Neural-network predictions (not simulated directly).

- BiSbTe3 (space group P2/m, #10): ML-r²SCAN and r²SCAN+rVV10 static dielectric constant 109
- alpha-Cr2O4Sr: ML-r²SCAN+U and HSE06 static dielectric constant 9.4
- BaSrDy4O8 (space group Pmc21): ML-PBE0 static dielectric constant 20.0
- antimony sulphoiodide (space group R3, #146): ML-r²SCAN and r²SCAN+rVV10 static dielectric constant 28.9
- MgO6SiW (space group P312, #149): ML-DFT-r2SCAN static dielectric constant 19.8
- Hf5O11Sr (space group P21/c, #14): ML-r²SCANh static dielectric constant 16.1
- Mg2TeSe (space group P3m1): ML-r²SCAN and r²SCAN+rVV10 static dielectric constant 7.1
- O8Po3Si (space group Ia-3, #206): ML-DFT-HSE06 static dielectric constant 30.3
- GeHf7O32Sn8 (space group Fmmm, #69): ML-r²SCAN and r²SCAN+rVV10 static dielectric constant 16.4
- O12TiV4 (space group R-3, #148): ML-r²SCAN+U and HSE06 static dielectric constant 29.4
- Ag2S4SiZn (space group P1, #1): ML-r²SCAN and r²SCAN+rVV10 static dielectric constant 8.5
- Li2ScTe4Y (space group P4mm, #99): ML-r²SCAN and r²SCAN+rVV10 static dielectric constant 23.2